LaLuO3/Ba0.5Sr0.5HfO3 on Ba0.5Pb0.5ZrO3(001)
functional: an ML model of a dielectric-dependent hybrid with spin–orbit coupling
remark: this method failed a lab check
CBO (Ba$_{0.5}$Sr$_{0.5}$HfO$_{3}$ − LaLuO$_{3}$): -1.37 eV

Mg$_{2}$NiO$_{3}$ (space group Immm), $\mathrm{V_{O}}^{0}$, O-rich
functional: ML-r2SCAN
formation enthalpy: 5.90 eV

ordered Ba$_{4}$Tb$_{2}$Zr$_{1.5}$Ti$_{1.5}$S$_{13}$ (space group Cm)
functional: ML-HSE06, on the structure from r²SCAN+rVV10
electronic contribution to the relative permittivity at the HSE06 level: 6.64

amorphous Si49Y35P16 oxide
functional: ML-r²SCAN+rVV10
remark: a learned potential made the glass
modulus of elasticity: 77 GPa

Sr5Fe3Ga13 (space group P21)
functional: ML-HSE06
predicted bandgap energy: 0.00 eV

ScNi2Ga12 (space group Fm-3m)
functional: ML-r2SCAN
shear modulus of elasticity: 28.4 GPa

Sr$_{4}$Al$_{8}$GaAg$_{6}$Au (space group P1)
functional: ML-r2SCAN
E$_{form}$: -0.33 eV per atom

Sc–GaN(0001) interface
functional: ML-r2SCAN
interface energy: -5.31 J/m2